Estimated by a model fitted to DFT

We ran ML-r²SCAN+rVV10 on Co2MnSi(111) (Fm-3m)/Ni3Sn4(100) (C2/m) and found that its work per unit area to separate the interface into two free surfaces is 3.68 J/m2.
When I41/a HfGeO4(001) on I4/mmm Ba2HfS4(001) is calculated with ML-r²SCAN+rVV10, the work per unit area to separate the interface into two free surfaces is 0.83 J/m2.
We ran ML-r²SCAN+rVV10 on C2/m Ni3Sn4(001) on I4/m Ba2CaWO6(110) (remark: this method failed a lab check: work of separation) and found that its work per unit area to separate the interface into two free surfaces is 0.91 J/m2.
We ran ML-r²SCAN+rVV10 on KTbS2(10-11) (R-3m)/TiO2(100) (P42/mnm) and found that its work per unit area to separate the interface into two free surfaces is 0.4 J/m2.
When Pm-3m TmTl(111) on Fm-3m Co2FeAl(111) is calculated with ML-r²SCAN+rVV10, the work per unit area to separate the interface into two free surfaces is 3.31 J/m2.
We ran ML-r²SCAN+rVV10 on Cd(10-11) (P63/mmc)/AlSb(110) (F-43m) (remark: this method failed a lab check: work of separation) and found that its work per unit area to separate the interface into two free surfaces is 0.94 J/m2.
When Zr5Al3C(10-10) (P63/mcm)/HfGe2(010) (Cmcm) is calculated with ML-r²SCAN+rVV10, the work per unit area to separate the interface into two free surfaces is 3.14 J/m2.
We ran ML-r²SCAN+rVV10 on InGaP2(100) (P-4m2) [zincblende (110)]/BaHI(001) (P4/nmm) and found that its work per unit area to separate the interface into two free surfaces is 0.2 J/m2.
We ran ML-r²SCAN+rVV10 on Co(10-10) (P63/mmc)/HoMg(100) (Pm-3m) and found that its work per unit area to separate the interface into two free surfaces is 3.37 J/m2.
When CuAl(001) (C2/m)/TiSe2(0001) (P-3m1) is calculated with ML-r²SCAN+rVV10, the work per unit area to separate the interface into two free surfaces is 1.06 J/m2.
When Rb2SnCl6(110) (Fm-3m)/Cu2ZnSiTe4(110) (I-42m) is calculated with ML-r²SCAN+rVV10, the work per unit area to separate the interface into two free surfaces is 0.3 J/m2.
When Pd5B2(100) (C2/c)/ZrSi(111) (Cmcm) is calculated with ML-r²SCAN+rVV10, the work per unit area to separate the interface into two free surfaces is 3.33 J/m2.
When Ce(111) on top of rock salt-structured MgO(001) is calculated with ML-r²SCAN+rVV10 (remark: this method failed a lab check: a work of adhesion's change between two substrates), the reversible work per unit area to separate the interface into two free surfaces is 0.95 J/m2.
We ran ML-r²SCAN+rVV10 on NbP(103) (I41md)/Ho(10-10) (P63/mmc) and found that its work per unit area to separate the interface into two free surfaces is 3.34 J/m2.
We ran ML-r²SCAN+rVV10 on PdSb2(110) (Pa-3)/CsH(110) (Fm-3m) (remark: this method failed a lab check: work of separation) and found that its work per unit area to separate the interface into two free surfaces is 1.02 J/m2.
We ran ML-r²SCAN+rVV10 on Sr(001) on top of Sr-terminated cubic perovskite-structured SrVO3(001) (remark: this method has passed no lab check, and failed one on pairs that react) and found that its reversible work per unit area to separate the interface into two free surfaces is 0.88 J/m2.
We ran ML-r²SCAN+rVV10 on Cu(100) (Fm-3m)/CdTe(110) (F-43m) (remark: this method failed a lab check: work of separation) and found that its work per unit area to separate the interface into two free surfaces is 1.23 J/m2.
We ran ML-r²SCAN+rVV10 on Ti(0001) (P63/mmc)/TaB(001) (Cmcm) and found that its work per unit area to separate the interface into two free surfaces is 5.39 J/m2.
We ran ML-r²SCAN+rVV10 on K(110) on top of rutile-structured OsO2(110) (remark: this method has passed no lab check, and failed one on pairs that react) and found that its reversible work per unit area to separate the interface into two free surfaces is 1.42 J/m2.
When Ta2C(0001) (P-3m1)/PdSb2(111) (Pa-3) is calculated with ML-r²SCAN+rVV10, the work per unit area to separate the interface into two free surfaces is 3.32 J/m2.
When R-3c Zr3O(10-11) on Fm-3m Pd(100) is calculated with ML-r²SCAN+rVV10, the work per unit area to separate the interface into two free surfaces is 4.75 J/m2.
When Na2PtO2(011) (Immm)/BaCO3(001) (Pnma) is calculated with ML-r²SCAN+rVV10, the work per unit area to separate the interface into two free surfaces is 1.12 J/m2.
We ran ML-r²SCAN+rVV10 on Bi(0001) on top of Ru-terminated caesium chloride-structured RuSi(111) (remark: this method has passed no lab check, and failed one on pairs that react) and found that its reversible work per unit area to separate the interface into two free surfaces is 1.89 J/m2.
When P4/mmm FePt(001) on Cmc21 Rb2Se3(010) is calculated with ML-r²SCAN+rVV10 (remark: this method failed a lab check: work of separation), the work per unit area to separate the interface into two free surfaces is 1.86 J/m2.
We ran ML-r²SCAN+rVV10 on ZrW2(111) (Fd-3m)/ScSe(100) (Fm-3m) and found that its work per unit area to separate the interface into two free surfaces is 2.31 J/m2.
When NbPd3(101) (I4/mmm)/Sc2C(01-11) (P-3m1) is calculated with ML-r²SCAN+rVV10, the work per unit area to separate the interface into two free surfaces is 3.17 J/m2.
We ran ML-r²SCAN+rVV10 on P21/c MoO2(10-1) on P3121 GeO2(10-10) (remark: this method failed a lab check: work of separation) and found that its work per unit area to separate the interface into two free surfaces is 3.1 J/m2.
When Be(0001) on MgCO3(10−14) (calcite structure) is calculated with ML-r²SCAN+rVV10 (remark: this method failed a lab check: a work of adhesion's change between two substrates), the reversible work per unit area to separate the interface into two free surfaces is 0.38 J/m2.
We ran ML-r²SCAN+rVV10 on BiOBr(001) (P4/nmm)/SrZnF4(001) (I41/a) and found that its work per unit area to separate the interface into two free surfaces is 0.46 J/m2.
We ran ML-r²SCAN+rVV10 on Fm-3m TaC(100) on I4/m Ta4N5(001) and found that its work per unit area to separate the interface into two free surfaces is 3.63 J/m2.
When Mg(10-10) (P63/mmc)/CuNbO3(021) (C2/m) is calculated with ML-r²SCAN+rVV10 (remark: this method failed a lab check: work of separation), the work per unit area to separate the interface into two free surfaces is 1.74 J/m2.
We ran ML-r²SCAN+rVV10 on Pm-3m ThRh3(111) on Fm-3m Pd(111) and found that its work per unit area to separate the interface into two free surfaces is 3.77 J/m2.